Neural-network predictions for real and hypothetical materials (not simulated directly).

Crystal; Symmetry; Theory; Solar-weighted absorptance of an optically thick sample [%]
Al4Cr2PdAu; R-3m, #166; ML-DFT-r2SCAN; 46.9
Ta6LuNi; Pm-3, #200; ML-DFT-r2SCAN; 34.2
HoAlCu4Hg6As12; R-3m; ML-DFT-r2SCAN; 53.9
YAu4GaAl2; P422; ML-DFT-r2SCAN; 33.2
Y9Zn9Mo4Pd2Rh18; P-6m2; ML-DFT-r2SCAN; 39.8
Ba2AuSiP; P21/m; ML-r²SCAN+rVV10; 62.5
CrNiRuRh; Pmmm; ML-DFT-r2SCAN; 29.7
BaAg4Al4; P4_2/nmc, #137; ML-DFT-r2SCAN; 35.3
ScZrNi; Cm, #8; ML-DFT-r2SCAN; 41.7
Ti4CuAu3; Pmmn, #59; ML-DFT-r2SCAN; 43.1
LaCu2SnSe4; P2/m, #10; ML-r²SCAN+rVV10; 66.5
CaLaN4; I4_1/amd, #141; ML-DFT-r2SCAN; 34.8